Learned estimates of DFT results for materials that may not exist.

When ZnF2(110) contacted by Ta2C(0001), fit 3 is calculated with ML-r2SCAN+rVV10 with HSE06 band edges (remark: this method failed a lab check), the barrier height ΦBn is 1.33 eV.
We ran ML-r2SCAN+rVV10 with HSE06 band edges on P63/mmc Nb2AlC(0001) on Pnma SrSnO3(001) (remark: this method failed a lab check) and found that its barrier height ΦBn is -0.18 eV.
We ran ML-r2SCAN+rVV10 with HSE06 band edges on La4Ti3O12(0001) contacted by ScB2(10-11) (remark: this method failed a lab check) and found that its barrier height ΦBn is 0.39 eV.
We ran ML-r2SCAN+rVV10 with HSE06 band edges on ZrSe3(001) contacted by β-W(111) (remark: this method failed a lab check) and found that its barrier height ΦBn is 0.02 eV.
We ran ML-r2SCAN+rVV10 with HSE06 band edges on P63/mmc Mo2GaC(0001) on R-3m KPrTe2(10-14) (remark: this method failed a lab check; 4f levels left out) and found that its barrier height ΦBn is 0.18 eV.
We ran ML-r2SCAN+rVV10 with HSE06 band edges on CrN(100) contacted by TiAl3(112) (remark: this method failed a lab check) and found that its barrier height ΦBn is 0.42 eV.
We ran ML-r2SCAN+rVV10 with HSE06 band edges on Sr3Ti2O7(001) contacted by Sr3SnO(100), fit 2 (remark: this method failed a lab check) and found that its barrier height ΦBn is 0.37 eV.
We ran ML-r2SCAN+rVV10 with HSE06 band edges on BaZrN2(001) contacted by Cu(100) (remark: this method failed a lab check) and found that its barrier height ΦBn is 0.67 eV.
We ran ML-r2SCAN+rVV10 with HSE06 band edges on Sr2Ta2O7(010) contacted by VB2(10-11) (remark: this method failed a lab check) and found that its barrier height ΦBn is 0.21 eV.
We ran ML-r2SCAN+rVV10 with HSE06 band edges on As2Te3(001) contacted by β-W(111) (remark: this method failed a lab check) and found that its barrier height ΦBn is 0.20 eV.
When cubic ZrO2(111) contacted by VTc(111) is calculated with ML-r2SCAN+rVV10 with HSE06 band edges (remark: this method failed a lab check), the barrier height ΦBn is 1.30 eV.
We ran ML-r2SCAN+rVV10 with HSE06 band edges on P63/mmc Ti3SiC2(0001) on Pnma Ca2SiO4(100) (remark: this method failed a lab check) and found that its barrier height ΦBn is 0.84 eV.
When PbSe(100) contacted by Pd7Se4(010) is calculated with ML-r2SCAN+rVV10 with HSE06 band edges (remark: this method failed a lab check), the barrier height ΦBn is 0.08 eV.
When MgCN2(11-20) contacted by TaB2(10-12), fit 3 is calculated with ML-r2SCAN+rVV10 with HSE06 band edges (remark: this method failed a lab check), the barrier height ΦBn is 1.96 eV.
We ran ML-r2SCAN+rVV10 with HSE06 band edges on cubic C(111) contacted by V2C(010) (remark: this method failed a lab check) and found that its barrier height ΦBn is 4.15 eV.
We ran ML-r2SCAN+rVV10 with HSE06 band edges on P4/mmm MnPt(001) on Cmc21 Gd3GaO6(110) (remark: this method failed a lab check; 4f levels left out) and found that its barrier height ΦBn is 1.80 eV.
We ran ML-r2SCAN+rVV10 with HSE06 band edges on ZnSiO3(100) contacted by ZrN(100) (remark: this method failed a lab check) and found that its barrier height ΦBn is 0.67 eV.
When Cu2CdGeTe4(001) contacted by PrMg2(111) is calculated with ML-r2SCAN+rVV10 with HSE06 band edges (remark: this method failed a lab check; 4f levels left out), the barrier height ΦBn is 0.27 eV.
When BaMg2Bi2(0001) contacted by bcc W(110) is calculated with ML-r2SCAN+rVV10 with HSE06 band edges (remark: this method failed a lab check), the barrier height ΦBn is 0.16 eV.
When BaWO4(001) contacted by IrO2(110) is calculated with ML-r2SCAN+rVV10 with HSE06 band edges (remark: this method failed a lab check), the barrier height ΦBn is 3.25 eV.
When BeS(110) contacted by Ag2F(01-11) is calculated with ML-r2SCAN+rVV10 with HSE06 band edges (remark: this method failed a lab check), the barrier height ΦBn is 2.33 eV.
We ran ML-r2SCAN+rVV10 with HSE06 band edges on Cu2ZnSnSe4(100) contacted by β-W(100) (remark: this method failed a lab check) and found that its barrier height ΦBn is 0.16 eV.
When Fm-3m Co2MnSi(111) on R-3m KSmS2(0001) is calculated with ML-r2SCAN+rVV10 with HSE06 band edges (remark: this method failed a lab check; 4f levels left out), the barrier height ΦBn is 1.14 eV.
When YScO3(110) contacted by PtCoO2(01-12) is calculated with ML-r2SCAN+rVV10 with HSE06 band edges (remark: this method failed a lab check), the barrier height ΦBn is 3.98 eV.
We ran ML-r2SCAN+rVV10 with HSE06 band edges on TmNiSb(110) contacted by tetragonal YSi2(001) (remark: this method failed a lab check; 4f levels left out) and found that its barrier height ΦBn is 0.14 eV.
When LuNiSb(110) contacted by CoSi2(110) is calculated with ML-r2SCAN+rVV10 with HSE06 band edges (remark: this method failed a lab check), the barrier height ΦBn is 0.18 eV.
When BaTe(100) contacted by NbIr3(100), fit 2 is calculated with ML-r2SCAN+rVV10 with HSE06 band edges (remark: this method failed a lab check), the barrier height ΦBn is 0.33 eV.
We ran ML-r2SCAN+rVV10 with HSE06 band edges on AlAs(110) contacted by NiAl(111) (remark: this method failed a lab check) and found that its barrier height ΦBn is 0.86 eV.
When Ge2ON2(110) contacted by Mg(0001) is calculated with ML-r2SCAN+rVV10 with HSE06 band edges (remark: this method failed a lab check), the barrier height ΦBn is 0.94 eV.
We ran ML-r2SCAN+rVV10 with HSE06 band edges on NdSF(001) contacted by Cu2GeTe3(010) (remark: this method failed a lab check; 4f levels left out) and found that its barrier height ΦBn is 0.03 eV.
We ran ML-r2SCAN+rVV10 with HSE06 band edges on Im-3m V(110) on Cm AlGa3N4(010) [wurtzite (11-20)] (remark: this method failed a lab check) and found that its barrier height ΦBn is 1.03 eV.
We ran ML-r2SCAN+rVV10 with HSE06 band edges on P6/mmm AlB2(10-12) on Fd-3m Si(110) (remark: this method failed a lab check) and found that its barrier height ΦBn is 0.52 eV.